Predictions of a model fitted to DFT for known or invented materials (not simulated directly)

- amorphous 56.2HfO₂–25Ta₂O₅–18.7TiO₂ (mol%): ML-r2SCAN+rVV10 (remark: a learned potential made the glass) density ρ 7.99 g/cm3
- AgCdInS₃ (310) (C222₁): ML-r2SCAN surface energy γ 0.47 J/m²
- Y₂In₉Sn (112) (P4/mmm): ML-r2SCAN work function 3.96 eV
- VAgSb (P4/nmm), (001) surface: ML-r2SCAN+rVV10 work function 4.21 eV
- Pa₃Tl₂Ni₃AgS₉ (I4̄m2): ML-r2SCAN shear elastic modulus 25.4 GPa
- β-Al₀.₅In₀.₂₅Ga₁.₂₅O₃/β-(InₓGa₁₋ₓ)₂O₃ (x = 0.25) heterojunction (substrate: β-Ga₂O₃(010)): an ML model of a dielectric-dependent hybrid + SOC (remark: this method failed a lab check) ΔEc (β-In₀.₅Ga₁.₅O₃ relative to β-Al₀.₅In₀.₂₅Ga₁.₂₅O₃) -0.72 eV
- NaSr7GdAl7Ga7Te30 (P4/nbm), Al vacancy, in the growth that favours it most: ML-r2SCAN+rVV10 with HSE06 band edges (remark: further charges may be stable) midgap formation energy 1.55 eV
- TiO₂ (100) (P4₂/mnm)/InP (110) junction: ML-r2SCAN+rVV10 with HSE06 band edges ΔEv (TiO₂ relative to InP) -2.31 eV